Compound	Symmetry	Theory	Remark	Result
amorphous P18.1La9.7Na8.3O63.9	-	ML-r2SCAN+rVV10	a learned potential made the glass	formation energy per atom -2.9 eV atom⁻¹
Ac4Ti3O12(0001) surface	R-3, no. 148	ML-r²SCAN	-	surface energy σ 0.9 J/m²
Pm-3m TmMg(110) on C2/m As2O3(001)	-	ML-r2SCAN+rVV10 with HSE06 band edges	this method failed a lab check; 4f levels left out	n-type Schottky barrier height 1.3 eV
In0.8125Ga0.1875As0.8125Sb0.1875/In0.9375Ga0.0625P heterojunction on GaAs(110)	-	ML-HSE06 + SOC	this method failed a lab check	barrier height for electrons going from In0.8125Ga0.1875As0.8125Sb0.1875 to In0.9375Ga0.0625P 0.4 eV
UNbPd2O4	P2/c, no. 13	ML-r²SCAN	-	incompressibility 162 GPa
amorphous Si24.1La7.9Y7.5O38.7N21.8	-	ML-r²SCAN	a learned potential made the glass	formation energy per atom -2.5 eV atom⁻¹
C5H13NO7	P21	ML-r²SCAN	-	high-frequency dielectric constant 2.3
C6H12O4Te	P2_1, no. 4	ML-r2SCAN+rVV10	-	incompressibility 14 GPa
LaFe2Al2B(001) surface	P4/mmm, no. 123	ML-RPBE	-	adsorption energy of atomic carbon at the GGA-RPBE level 2.0 eV
amorphous Hf28W2.3Si2.3O67.4	-	ML-r²SCAN	a learned potential made the glass	εs 17
Cs4RaBr6	R-3c, no. 167	ML-SCAN	-	estimated energy gap 4.9 eV
C6H6N4	P2_1/c, no. 14	ML-r²SCAN	-	me* 4 m_0